At the ML-r²SCAN+rVV10 level, In6TcHgI2Cl12 (space group P-1) shows an energy of formation of -1.01 eV per atom.

According to ML-r²SCAN+rVV10, the Pnma PtSi(101)/R-3 ScCl3(0001) interface (remark: this method failed a lab check) has a work of separation of 0.24 J/m².

At the ML-r²SCAN+rVV10 level, the (102) surface of LiBeN (space group P4/nmm) shows an ionization potential of 3.52 eV.

At the ML-r²SCAN level, spinel MgIn2Se4 shows a mean linear thermal expansion at 300 K of 9.2 ppm/K.

At the ML-r²SCAN+rVV10 level, amorphous Sb52Ge17As22Te9 (remark: a learned potential made the glass) shows a formation energy of 0.12 eV/atom.

At the ML-r²SCAN with HSE06 band edges level, interstitial Sb (Sb_i) in Ba3Sb2S3O3 (space group P-4b2) (at the defect's most favorable μ limit) (remark: further charges may be stable) shows a formation energy with Fermi level in mid gap of 2.35 eV.

At the ML-HSE06 + SOC level, the InGaSb (In content 12.5%)/In0.8125Ga0.1875As0.6875P0.3125 heterojunction on Si0.125Ge0.875(001) (remark: this method failed a lab check) shows an electron barrier from the first layer into the second of -0.47 eV.

At the ML-HSE06 level, a (110)-oriented surface of Cu2MgO3 (space group Cmmm) (from the bulk band edges) shows an ionization potential of 5.87 eV.

At the ML-r²SCAN and r²SCAN+rVV10 level, CuGeAsSe (space group Pca21) shows an electronic permittivity of 15.5.

According to ML-r²SCAN, Ga3Sc5O12 (space group P1) (temperature: 300) has a mean lattice thermal conductivity with one isotope of each element at 300 K by the Boltzmann equation in r2SCAN of 10.6 W/(m K).

According to ML-HSE06, a Ru-for-Se substitution (Ru_Se) in Mg5Se4S (space group Immm) (remark: further charges may be stable) has a transition level above valence band (0/-1) of 1.56 eV.

According to ML-r²SCAN+rVV10, glassy SiBaBON (26.7 at.% Si, 8.4 at.% Ba, 6.7 at.% B, 30.8 at.% O and 27.4 at.% N) (remark: a learned potential made the glass) has a density of 3.31 g/cm³.

At the ML-r²SCAN+rVV10 level, the Pm-3m ScPd3(100)/P213 RuSi(100) interface (remark: this method failed a lab check) shows a work of separation of 3.71 J/m².

According to ML-r²SCAN, a (01-12)-oriented surface of NaTaO3 (space group R-3) has an ionization potential of 6.39 eV.

At the ML-r²SCAN level, glassy lanthanum silicon oxide (La0.77Si0.23O1.615) (remark: a learned potential made the glass) shows a static dielectric constant of 21.1.

At the ML-r²SCAN with HSE06 band edges level, interstitial O (O_i) in CaIn2O4 (space group P21/m) (remark: further charges may be stable) shows a transition level above valence band (+1/0) of 0.93 eV.